A fitted model's guesses:

We ran ML-r2SCAN on Ta9Nb3In10 (P63/mmc, #194) and found that its interband imaginary permittivity ε″ at 1 eV is 39.0.

When HfAuIn (P-62m, #189) is calculated with ML-r2SCAN, the interband imaginary permittivity ε″ at 1 eV is 30.9.

We ran ML-r2SCAN on Ca3RhAg2 (Immm, #71) and found that its interband imaginary permittivity ε″ at 1 eV is 31.5.

We ran ML-r2SCAN on In20Co3Ru2Rh5 (F-43m) and found that its interband imaginary permittivity ε″ at 1 eV is 39.0.